Estimates for ideal, clean interfaces

Q: What does ML-predicted r²SCAN+rVV10 give for P63/mmc Ti(0001) on I-42d ZnGeP2(100) (remark: this method failed a lab check: work of separation)?
A: The work of separation W<sub>sep</sub> is 3.56 J m⁻².

Q: What does ML-predicted r²SCAN+rVV10 give for cubic Li<sub>2</sub>Te(110)/cubic SrSe(100)?
A: The work of separation W<sub>sep</sub> is 0.59 J m⁻².

Task: estimate the ML-predicted r²SCAN+rVV10 result for monoclinic TiO(20-1)/cubic CaS(100) (remark: this method failed a lab check: work of separation).
Answer: work of separation W<sub>sep</sub> 0.7 J m⁻²

Task: estimate the ML-predicted r²SCAN+rVV10 result for hexagonal ZrTe(10-11)/cubic YB<sub>12</sub>(110).
Answer: work of separation W<sub>sep</sub> 3.33 J m⁻²

Q: What does ML-predicted r²SCAN+rVV10 give for cubic Na(100)/W(100) (Pm-3n)?
A: The work of separation W<sub>sep</sub> is 1.52 J m⁻².

Q: What does ML-predicted r²SCAN+rVV10 give for tetragonal ZrH<sub>2</sub>(101)/orthorhombic IrGe(011)?
A: The work of separation W<sub>sep</sub> is 2.71 J m⁻².

Task: estimate the ML-predicted r²SCAN+rVV10 result for hexagonal Hf<sub>2</sub>S(10-12)/orthorhombic ScGe(111).
Answer: work of separation W<sub>sep</sub> 2.62 J m⁻²

Q: What does ML-predicted r²SCAN+rVV10 give for cubic ScB<sub>12</sub>(110)/orthorhombic V<sub>2</sub>C(110)?
A: The work of separation W<sub>sep</sub> is 6.72 J m⁻².

Q: What does ML-predicted r²SCAN+rVV10 give for P21/m In6S7(101) on Pm-3m SrTiO3(110)?
A: The work of separation W<sub>sep</sub> is 0.61 J m⁻².

Task: estimate the ML-predicted r²SCAN+rVV10 result for hexagonal NbB<sub>2</sub>(11-20)/cubic FeCo(110).
Answer: work of separation W<sub>sep</sub> 4.34 J m⁻²

Task: estimate the ML-predicted r²SCAN+rVV10 result for hexagonal Pt<sub>2</sub>Si<sub>3</sub>(0001)/tetragonal Cu<sub>2</sub>S(102) (remark: this method failed a lab check: work of separation).
Answer: work of separation W<sub>sep</sub> 1.74 J m⁻²

Task: estimate the ML-predicted r²SCAN+rVV10 result for orthorhombic Co<sub>2</sub>Si(101)/orthorhombic Cu<sub>3</sub>Sn(001).
Answer: work of separation W<sub>sep</sub> 3.16 J m⁻²

Q: What does ML-predicted r²SCAN+rVV10 give for Ni(001) on top of HfSi(210) (FeB type) (remark: this method has passed no lab check, and failed one on pairs that react)?
A: The work of separation W<sub>sep</sub> is 4.18 J m⁻².

Task: estimate the ML-predicted r²SCAN+rVV10 result for C2/m NbAs2(20-1) on Fm-3m Co2MnGa(110).
Answer: work of separation W<sub>sep</sub> 2.71 J m⁻²

Q: What does ML-predicted r²SCAN+rVV10 give for Pm-3m CoAl(100) on Pm-3m Ti3AlC(110)?
A: The work of separation W<sub>sep</sub> is 6.2 J m⁻².

Q: What does ML-predicted r²SCAN+rVV10 give for tetragonal InGaP<sub>2</sub>(100) [zincblende (110)]/rhombohedral KErS<sub>2</sub>(10-14)?
A: The work of separation W<sub>sep</sub> is 0.62 J m⁻².